# Values estimated by a neural network for materials that may not exist

amorphous Al2O3/Ta2O5-doped SiO2 (11.1 mol% Al2O3 and 5.8 mol% Ta2O5) was studied in ML-r2SCAN (remark: a learned potential made the glass), where its energy of formation per atom equals -2.94 eV atom⁻¹.
The (120) surface plane of Ta4Mo3Rh (Pmmm) was studied in ML-r2SCAN, where its NH3 adsorption energy (r2SCAN) equals -1.17 eV.
Within ML-r²SCAN+rVV10, K3Ca2Ac2LaSe8 (P-3m1) is found to have a mh* of 1.39 m₀.
a-Zr0.78Sc0.22O0.87N0.68 was studied in ML-r2SCAN (remark: a learned potential made the glass), where its DC dielectric constant equals 28.1.